Zn3CdTe4 (space group P-43m), Te migration by the interstitial mechanism, path: the easiest
functional: ML-r2SCAN+rVV10 on a learned potential's paths
migration energy: 0.19 eV

RaBiO(BO₃) (space group Pnma, no. 62), Raᵢ diffusion, ion charge: 2, path: the easiest
functional: ML-r2SCAN on a learned potential's paths
migration energy: 0.19 eV

Y₃CoIn₃Ge₂ (space group P-62m, no. 189), Geᵢ diffusion, path: the easiest
functional: ML-r2SCAN on a learned potential's paths
migration energy: 0.64 eV

KB₃Se₅ (space group Pna2₁, no. 33), Se vacancy (Vac_Se) diffusion, ion charge: -2, path: the easiest
functional: ML-HSE06 on a learned potential's paths
migration energy: 0.94 eV